Task: estimate the ML-r²SCAN result for a dilute Hf impurity in silver (I4/mmm, #139).
Answer: solution energy relative to the elemental solute 0.52 eV

Task: estimate the ML-r2SCAN with HSE06's shift result for non-crystalline 60Al2O3·40Nb2O5 (remark: a learned potential made the glass; this method failed a lab check).
Answer: estimated Tauc bandgap Eg 4.38 eV

Q: What does ML-r²SCAN give for the interface between NbSn2 and 3C-SiC(100)?
A: The interfacial energy is 2.12 J/m2.

Q: What does ML-r²SCAN give for the MnCeO3(10-11) surface (R-3c, #167) (from the bulk band edges)?
A: The IP is 3.81 eV.